Estimates from a network trained on simulations for possibly hypothetical materials.

When the (001) surface of Rb2Ni5Sc2O6(AsO4)2 (P-1) is calculated with ML-r2SCAN+U+rVV10, the ionization potential is 3.26 eV.
When the (11-20) surface of SiNF7 (R3m) is calculated with ML-r2SCAN+rVV10, the ionization potential is 9.99 eV.
When the (10-11) surface of Si6O3N6 (P63/m) is calculated with ML-r2SCAN+D4, the ionization potential is 6.49 eV.
We ran ML-r2SCAN on the PtGe<sub>2</sub>Si<sub>21</sub>O<sub>48</sub> (100) surface (C2) and found that its ionization potential is 6.71 eV.